Compound  Symmetry  System  Functional  Remark  Result
PdPS homobilayer  -  -  ML-r²SCAN+rVV10  this method failed a lab check  work of separation W$_{sep}$ 0.440 J/m²
In$_2$Si$_3$Au$_{24}$Se$_{21}$  Pna2$_1$, #33  (100) facet  ML-r2SCAN  -  valence band maximum below the vacuum level 5.54 eV
FrScSb2Se7  C2  -  ML-r²SCAN+rVV10  -  hole effective mass m$_h$* 1.08 mₑ
C15H11FO  P-1  -  ML-r²SCAN+rVV10  -  estimated VBM–CBM gap 2.68 eV
a-Se$_{73}$Al$_{27}$  -  -  ML-r²SCAN with HSE06's shift  a learned potential made the glass; this method failed a lab check  estimated Tauc gap 1.79 eV
amorphous Y$_2$O$_3$-doped GeO$_2$ (23.5 mol% Y$_2$O$_3$)  -  -  ML-r²SCAN with HSE06's shift  a learned potential made the glass; this method failed a lab check  estimated Tauc gap 4.74 eV
C$_{30}$H$_{35}$F$_3$O$_4$  P1, #1  -  ML-r²SCAN+rVV10  -  hole effective mass m$_h$* 19.3 mₑ
Sr2InB10  Pbam  -  ML-HSEsol  -  estimated VBM–CBM gap 0.00 eV